{"formula": "C12H24Si3", "sg": "Fdd2", "xc": "ML-r2SCAN+rVV10", "formation energy from the elements [eV per atom]": -0.10}
{"formula": "SrCaO₂", "sg": "I4₁/amd, tetragonal", "case": "Li dopant on a Sr site (Li_Sr)", "xc": "ML-r2SCAN with HSE06 band edges", "remark": "further charges may be stable", "acceptor ionization energy (-/0) [eV]": 0.91}
{"formula": "Ni₃Cu₂(001)", "sg": "I4/mmm, tetragonal", "xc": "ML-RPBE", "RPBE-calculated hydrogen adsorption energy ΔE_H* [eV]": -0.06}
{"formula": "Mg₀.₁₂₅Cd₀.₂₅Zn₀.₆₂₅O–InGaN (In content 37.5%) heterointerface, pseudomorphic on AlN(0001)", "xc": "ML-HSE06+SOC", "remark": "this method failed a lab check", "hole barrier from the first layer into the second layer [eV]": -0.32}
{"formula": "LuCr₂Ag₄(001)", "sg": "I4/mmm, tetragonal", "xc": "ML-PBEsol", "E_vac − EF [eV]": 4.01}
{"formula": "melt-quenched amorphous AsSbSe (atomic ratio As:Sb:Se = 20:8:72)", "xc": "ML-r2SCAN+D3", "remark": "a learned potential made the glass", "estimated bandgap energy with band tails omitted [eV]": 1.45}
{"formula": "BaS2", "sg": "C2/c", "case": "F on S's site", "xc": "ML-r2SCAN+rVV10 with HSE06 band edges", "remark": "further charges may be stable", "E(0/+) - E_VBM [eV]": 0.91}
{"formula": "amorphous Ga16As20Se64", "xc": "ML-r2SCAN", "remark": "a learned potential made the glass", "static dielectric constant": 12.0}
{"formula": "KGeAsAu", "sg": "Cmcm", "xc": "ML-r2SCAN", "resistivity ρ at 300 K [μΩ cm]": 48}
{"formula": "film of hexagonal SrPd₅ (101̄0) on hexagonal BaAgSb (101̄0)", "xc": "ML-r2SCAN+rVV10 with HSE06 band edges", "remark": "this method failed a lab check", "ΦBn [eV]": 0.65}
{"formula": "Ac₂Y₆V₃Si₆", "sg": "P42₁2, tetragonal", "xc": "ML-r2SCAN", "Drude plasma frequency [eV]": 1.15}
{"formula": "K(O₂)F₂", "sg": "C2/m, monoclinic", "xc": "ML-HSE06", "ε_inf": 2.19}
{"formula": "AuFeIn", "sg": "P6̄2m, hexagonal", "xc": "ML-PBEsol", "resistivity ρ at 300 K [μΩ cm]": 36.2}
{"formula": "Ca₉Si₇Mo₃O₂₉", "sg": "P3̄m1, trigonal", "xc": "ML-r2SCAN", "shear modulus μ [GPa]": 72}
{"formula": "Co(0001) on NaCl(001) (rock salt structure)", "xc": "ML-r2SCAN+rVV10 with HSE06 band edges", "ΦBn [eV]": 2.87}
{"formula": "magnesium germanide", "sg": "Fm3̄m, cubic", "case": "C dopant on a Ge site (C_Ge), at the chemical potential limit most favorable to the defect", "xc": "ML-r2SCAN with HSE06 band edges", "remark": "further charges may be stable", "formation energy with the Fermi level at midgap [eV]": 1.79}
{"formula": "Mg2Au3TaO6", "sg": "C2/m", "case": "O vacancy", "xc": "ML-HSE06", "remark": "further charges may be stable", "E(0/+) - E_VBM [eV]": 0.48}
{"formula": "Rb₂ReH₉", "sg": "P6̄2m, hexagonal", "xc": "ML-r2SCAN", "effective hole mass [m_e]": 11.7}
{"formula": "Cd0.75Mg0.25Se/In0.75Al0.25As on In0.25Ga0.75As(001)", "xc": "ML-HSE06+SOC", "remark": "this method failed a lab check", "electron barrier from the first layer into the second layer [eV]": 0.09}
{"formula": "BaSn₇I₄F₁₂", "sg": "P4̄2₁m, tetragonal", "xc": "ML-r2SCAN", "average electron effective mass [m_e]": 0.81}
{"formula": "FeTa₅O₁₄", "sg": "C2/m, monoclinic", "xc": "ML-r2SCAN", "B0 [GPa]": 201}
{"formula": "K₂BaUF₈(110)", "sg": "I4̄m2, tetragonal", "xc": "ML-r2SCAN+U+rVV10", "ionization potential [eV]": 4.61}
{"formula": "hexagonal BeO (101̄0) on top of rhombohedral CuRhO₂ (011̄2)", "xc": "ML-r2SCAN+rVV10 with HSE06 band edges", "hole barrier from the film into the substrate [eV]": -2.79}
{"formula": "antifluorite sodium oxide", "xc": "ML-r2SCAN", "effective hole mass [m_e]": 6.4}
{"formula": "Y₂BeGaPt(100)", "sg": "P4/mbm, tetragonal", "xc": "ML-r2SCAN", "γ_surf [J/m2]": 1.31}
{"formula": "Ca₀.₅Pb₀.₅HfO₃–BaSnO₃ heterointerface, pseudomorphic on BaHf₀.₂₅Sn₀.₇₅O₃(001)", "xc": "an ML model of a dielectric-dependent hybrid+SOC", "remark": "this method failed a lab check", "electron barrier from the first layer into the second layer [eV]": -2.82}
{"formula": "In₀.₁₂₅Ga₀.₈₇₅As₀.₁₂₅Sb₀.₈₇₅–AlPSb (Sb content 87.5%) heterointerface, pseudomorphic on InP(110)", "xc": "ML-HSE06+SOC", "remark": "this method failed a lab check", "electron barrier from the first layer into the second layer [eV]": 0.05}
{"formula": "barium orthogermanate(110)", "sg": "P2₁/c, monoclinic", "case": "from the bulk band edges", "xc": "ML-r2SCAN", "ionization potential [eV]": 5.11}
{"formula": "Be₂ZnAs₂C", "sg": "P3̄m1, trigonal", "xc": "ML-r2SCAN+rVV10", "shear modulus μ [GPa]": 39.1}
{"formula": "HgZn₄S₅(100)", "sg": "I4̄m2, tetragonal", "case": "from the bulk band edges", "xc": "ML-r2SCAN", "ionization potential [eV]": 6.06}
{"formula": "BaCdSbH(101)", "sg": "P4/nmm, tetragonal", "case": "from the bulk band edges", "xc": "ML-r2SCAN+rVV10", "ionization potential [eV]": 3.57}
{"formula": "Cu₂Ta₃", "sg": "P3̄m1, trigonal", "xc": "ML-r2SCAN, quasi-harmonic to first order", "mean linear thermal expansion coefficient at room temperature from r2SCAN [ppm/K]": 8.3}